Estimates from a network trained on simulations (not simulated directly).

According to ML-HSE06, BaYO2(NO3) (Cm) has an optical permittivity ε_opt of 3.00. At the ML-r2SCAN level, ZrW₂Te₆ (No. 12) shows a plasma energy of 1.42 eV.